Machine-learning estimates, not calculations

Formula; Symmetry; Case; Method; Migration barrier [eV]
β-gallium(III) oxide; -; diffusion of interstitial Sc, 1+ charge state; ML-r²SCAN; 0.91
cadmium telluride; -; vacancy-mediated Ge diffusion on the Cd sublattice, neutral charge state; estimated HSE; 1.85
tetragonal tin monoxide; -; diffusion of interstitial La, 3+ charge state; estimated r²SCAN; 1.06
germanium; -; vacancy-mediated Sb diffusion on the Ge sublattice, 2- charge state; estimated r²SCAN; 0.94
bulk 2H-molybdenum disulphide; -; diffusion of interstitial Al, 1- charge state; ML-HSE; 1.2
AlN; P63mc; Ar migration by the interstitial mechanism, wurtzite, charge 0; surrogate r²SCAN; 0.98
θ-aluminum oxide; -; diffusion of interstitial Mo, 4+ charge state; estimated r²SCAN; 1.69
rhombohedral LAO; -; diffusion of interstitial As, 5+ charge state; ML-estimated r²SCAN; 2.79
zinc oxide; -; diffusion of interstitial N, 3+ charge state; ML-HSE; 1.32
gallium nitride; -; diffusion of interstitial Cr, 2+ charge state; ML-r²SCAN; 1.46
tetragonal zirconium dioxide; -; diffusion of interstitial Ca, 2+ charge state; surrogate r²SCAN; 2.05
GaP; F-43m; Si migration by the interstitial mechanism, zinc-blende, charge +2; ML-estimated r²SCAN; 1.19
SiC; F-43m; N migration by the vacancy mechanism, 3C, on Si's site, paired with a vacancy of Si, charge 0; ML-estimated HSE; 6.88
aluminum arsenide; -; diffusion of interstitial W, 2+ charge state; surrogate r²SCAN; 1.41
YOF; R-3m; Ar migration by the interstitial mechanism, rhombohedral, charge 0; estimated HSE; 1.3
silicon; -; diffusion of interstitial Ni, 2+ charge state; ML-HSE; 0.6
magnesium oxide; -; vacancy-mediated Ag diffusion on the Mg sublattice, 2- charge state; ML-predicted r²SCAN; 2.17
zinc-blende boron arsenide; -; diffusion of interstitial Ti, 2+ charge state; surrogate r²SCAN; 2.51
rutile titanium dioxide; -; diffusion of interstitial F, 1- charge state; ML-HSE; 0.53
zinc-blende ZnS; -; vacancy-mediated Ni diffusion on the Zn sublattice, 3- charge state; surrogate HSE; 1.24
SiGe; F-43m; Ru migration by the interstitial mechanism, ordered zinc-blende, charge +1; ML-HSE; 0.97
bixbyite indium(III) oxide; -; diffusion of interstitial P, 1+ charge state; ML-r²SCAN; 1.51
fluorite-type calcium fluoride; -; diffusion of interstitial Sb, 5+ charge state; ML-r²SCAN; 3.03
HfSiO4; I41/amd; Y migration by the interstitial mechanism, zircon-type, charge +3; ML-estimated r²SCAN; 1.12